Neural-network predictions for real and hypothetical materials (not simulated directly).

Within ML-HSE06, RaC2O5 (C2/c, No. 15) (remark: without LO-TO splitting) is found to have a highest phonon wavenumber at q = 0 (without LO–TO splitting) of 1709 cm-1.
MgCd2O3 (Imm2) was studied in ML-r2SCAN+U (remark: without LO-TO splitting), where its highest phonon wavenumber at q = 0 (without LO–TO splitting) equals 526 cm-1.
BaBiWO6 (P-31c) was studied in ML-r²SCAN (remark: without LO-TO splitting), where its highest phonon wavenumber at q = 0 (without LO–TO splitting) equals 709 cm-1.
NiGaTe2 (I-42d) was studied in ML-r²SCAN (remark: without LO-TO splitting), where its highest phonon wavenumber at q = 0 (without LO–TO splitting) equals 211 cm-1.
Within ML-r2SCAN+U, YCeLi2F8 (C2/c, No. 15) (remark: without LO-TO splitting) is found to have a highest phonon wavenumber at q = 0 (without LO–TO splitting) of 531 cm-1.
Within ML-r2SCAN+U, Ti2MnK2O7 (P-421m, No. 113) (remark: without LO-TO splitting) is found to have a highest phonon wavenumber at q = 0 (without LO–TO splitting) of 909 cm-1.
Within ML-r²SCAN, Mn4CuCaO10 (P4/ncc, No. 130) (remark: without LO-TO splitting) is found to have a highest phonon wavenumber at q = 0 (without LO–TO splitting) of 745 cm-1.
ZnMgS2 (P-4m2, No. 115) was studied in ML-r²SCAN (remark: without LO-TO splitting), where its highest phonon wavenumber at q = 0 (without LO–TO splitting) equals 356 cm-1.